Approximate values from a learned model for real and hypothetical materials (not calculations).

Formula, Method, Remark, Barrier height ΦBn [eV]
hexagonal AuSn(10-10) on top of rock-salt KF(100), ML-r2SCAN+rVV10 with HSE06 band edges, this method failed a lab check, 3.64
antifluorite Rh2P(100) on top of tetragonal TmOI(001), ML-r2SCAN+rVV10 with HSE06 band edges, this method failed a lab check; 4f levels left out, 1.12
TiSi2(021) [Cmcm] on top of tetragonal BaCu2O2(101), ML-r2SCAN+rVV10 with HSE06 band edges, this method failed a lab check, 1.02
Cmcm ZrSi2(010) on Fd-3m La2Hf2O7(110), ML-r2SCAN+rVV10 with HSE06 band edges, this method failed a lab check, 1.69
I4/mmm In(101) on F-43m ErAuSn(110), ML-r2SCAN+rVV10 with HSE06 band edges, this method failed a lab check; 4f levels left out, 0.07
orthorhombic IrSi(011) on top of tetragonal SnO2(100), ML-r2SCAN+rVV10 with HSE06 band edges, this method failed a lab check, -0.30
hexagonal Ru(0001) on top of cubic BaS(100), ML-r2SCAN+rVV10 with HSE06 band edges, this method failed a lab check, 0.34
R-3m PdCoO2(0001) on P21/c ZrO2(110), ML-r2SCAN+rVV10 with HSE06 band edges, this method failed a lab check, 1.81
cubic LaS(100) on top of palmierite-type Sr3V2O8(0001), ML-r2SCAN+rVV10 with HSE06 band edges, this method failed a lab check, 0.41
hexagonal TaB2(0001) on top of hexagonal CaAgAs(10-10), ML-r2SCAN+rVV10 with HSE06 band edges, this method failed a lab check, -0.09
"Fm-3m Au(110) on Fddd Ag2SeO4(011), fit 2", ML-r2SCAN+rVV10 with HSE06 band edges, this method failed a lab check, 0.69
P63/mmc Ru2B3(10-10) on I-4 Cu2ZnGeTe4(001), ML-r2SCAN+rVV10 with HSE06 band edges, this method failed a lab check, 0.14
hexagonal TaB2(0001) on top of tetragonal Bi2O2Se(112), ML-r2SCAN+rVV10 with HSE06 band edges, this method failed a lab check, -0.54
Pm-3m LaPd3(100) on F-43m GaN(110), ML-r2SCAN+rVV10 with HSE06 band edges, this method failed a lab check, 1.22
hexagonal Pd2Si(11-21) on top of orthorhombic Sr2SnS4(010), ML-r2SCAN+rVV10 with HSE06 band edges, this method failed a lab check, 1.56
cubic VH2(111) on top of orthorhombic BaTiO3(010), ML-r2SCAN+rVV10 with HSE06 band edges, this method failed a lab check, 0.12
cubic HfW2(100) on top of rhombohedral KSmS2(0001), ML-r2SCAN+rVV10 with HSE06 band edges, this method failed a lab check; 4f levels left out, 2.23
P63/mmc Hf(0001) on Fm-3m MgO(100), ML-r2SCAN+rVV10 with HSE06 band edges, this method failed a lab check, 2.17
hexagonal Nb5N6(0001) on top of orthorhombic SrH2(100), ML-r2SCAN+rVV10 with HSE06 band edges, this method failed a lab check, 1.14
Fm-3m ZrN(100) on P213 ZrOS(110), ML-r2SCAN+rVV10 with HSE06 band edges, this method failed a lab check, 0.60
P-6m2 MoP(10-10) on R-3m RbErO2(0001), ML-r2SCAN+rVV10 with HSE06 band edges, this method failed a lab check; 4f levels left out, 4.30
tetragonal Mo5Si3(110) on top of tetragonal AlGaAs2(100) [zincblende (110)], ML-r2SCAN+rVV10 with HSE06 band edges, this method failed a lab check, 0.82
"fcc Co(111) on top of sillenite Bi12SiO20(100), coincidence cell 3", ML-r2SCAN+rVV10 with HSE06 band edges, this method failed a lab check, 1.09
Pm-3m PrB6(111) on P3121 AlPO4(0001), ML-r2SCAN+rVV10 with HSE06 band edges, this method failed a lab check; 4f levels left out, 2.73
hexagonal Be(10-11) on top of orthorhombic GeF2(101), ML-r2SCAN+rVV10 with HSE06 band edges, this method failed a lab check, 2.45
"fcc Al(100) on top of orthorhombic K2PtS2(011), coincidence cell 2", ML-r2SCAN+rVV10 with HSE06 band edges, this method failed a lab check, 1.05
tetragonal YSi2(101) on top of tetragonal NiSi3P4(100), ML-r2SCAN+rVV10 with HSE06 band edges, this method failed a lab check, 0.56
P6/mmm YCu5(10-10) on Fm-3m NaI(100), ML-r2SCAN+rVV10 with HSE06 band edges, this method failed a lab check, 1.28
Heusler Co2FeSi(110) on top of half-Heusler LiZnP(110), ML-r2SCAN+rVV10 with HSE06 band edges, this method failed a lab check, 0.60
bcc Cr(100) on top of hexagonal AlN(10-10), ML-r2SCAN+rVV10 with HSE06 band edges, this method failed a lab check, 2.57
orthorhombic W2C(101) on top of tetragonal La2Pd2O5(110), ML-r2SCAN+rVV10 with HSE06 band edges, this method failed a lab check, 0.77
hexagonal C(0001) on top of tetragonal PbTiO3(100), ML-r2SCAN+rVV10 with HSE06 band edges, this method failed a lab check, 1.51